Neural-network predictions (not calculations)

* monoclinic LiGeF₄ [C2/c, No. 15]: ML-r2SCAN (remark: without LO-TO splitting) top zone-centre optical mode 622 1/cm
* RaCa2O3 [P-3m1]: ML-r2SCAN isotope-pure κ_ph at T = 300 K, averaged over directions (BTE, r2SCAN) 2.85 W m-1 K-1
* RuGa on Si(111), with segregated Cl: ML-r2SCAN with HSE06 band edges (remark: this method failed a lab check) Schottky barrier height for electrons 0.57 eV
* amorphous germanium-arsenic-tellurium-sulfur (4 at.% Ge, 40 at.% As, 50 at.% Te and 6 at.% S): ML-r2SCAN+D3 (remark: a learned potential made the glass) estimated energy gap excluding band tails 1.07 eV
* monoclinic LaYSe₃ [P2₁/m, No. 11]: ML-G0W0 with spin-orbit coupling estimated band gap E_g 1.54 eV
* V5Ru4Co [P4/mmm]: ML-r2SCAN ΔH_f -0.25 eV atom⁻¹
* monoclinic Ta₉AlAu₆ [C2/m, No. 12]: ML-r2SCAN (remark: without LO-TO splitting) top zone-centre optical mode 258 1/cm
* Al₀.₈₇₅Ga₀.₁₂₅As₀.₃₁₂₅Sb₀.₆₈₇₅/GaSb on GaSb(110): ML-HSE06 + spin-orbit coupling (remark: this method failed a lab check) valence band offset ΔE_v (positive if lower in GaSb) -0.50 eV
* In0.75Ga0.25As0.8125Sb0.1875/InP on Al0.5Ga0.5Sb(001): ML-HSE06 + spin-orbit coupling (remark: this method failed a lab check) conduction band offset ΔE_c (positive if lower in In₀.₇₅Ga₀.₂₅As₀.₈₁₂₅Sb₀.₁₈₇₅) 0.42 eV
* InV3O9 [C2/c], V on In's site: ML-HSE06 (remark: further charges may be stable) (+/0) donor level above the valence band 2.34 eV
* trigonal BiGeSe₄ [P3, No. 143]: ML-r2SCAN clamped-ion permittivity ε_∞ computed with the r2SCAN functional 9.5
* tetragonal ordered In₁.₇₅Al₀.₂₅O₃ [P4̄m2, No. 115]: ML-HSE06 optical permittivity ε_opt 3.92
* rhombohedral Sn₃B₇O₁₃F [R3c, No. 161]: ML-r2SCAN+U CBM effective mass 2.30 m_e
* amorphous Co45La27Hf18Zr10 oxide: ML-r2SCAN (remark: a learned potential made the glass) static dielectric constant ε_0 19.7
* Cu(111) on PbWO4(001) (scheelite structure): ML-r2SCAN+rVV10 (remark: this method failed a lab check) ideal work of separation 0.65 J m⁻²
* tetragonal Rb₂MgP₂O₇ [P4₂/mnm, No. 136]: ML-r2SCAN CBM effective mass 0.50 m_e
* tetragonal La₆Ge₄Pt₂Au₃ [P4₂/mmc, No. 131]: ML-r2SCAN estimated band gap E_g 0.00 eV
* amorphous gallium-germanium-tellurium-selenium (20 at.% Ga, 6 at.% Ge, 9 at.% Te and 65 at.% Se): an ML model of a learned potential mass density 4.51 g/cm³
* GaN/In₀.₀₆₂₅Al₀.₄₃₇₅Ga₀.₅N on Al₀.₀₆₂₅Ga₀.₉₃₇₅N(0001): ML-HSE06 + spin-orbit coupling (remark: this method failed a lab check) valence band offset ΔE_v (positive if lower in In₀.₀₆₂₅Al₀.₄₃₇₅Ga₀.₅N) 0.24 eV
* Nd3Sc10B12Rh14 [Imm2]: ML-r2SCAN (remark: 4f levels left out) estimated band gap E_g 0.00 eV
* CuPd(110) coating on TiC(001): ML-r2SCAN+rVV10 (remark: this method failed a lab check) ideal work of separation 2.81 J m⁻²
* Y2CoAsPt [P-6m2]: ML-PBEsol + spin-orbit coupling electrical resistivity at 300 K 52 μΩ cm
* VB2 on Si(001): ML-r2SCAN with HSE06 band edges (remark: this method failed a lab check) Schottky barrier height for electrons 0.50 eV
* tetragonal MnU₂O₆ [P4/mmm, No. 123]: ML-r2SCAN+U B_0 168 GPa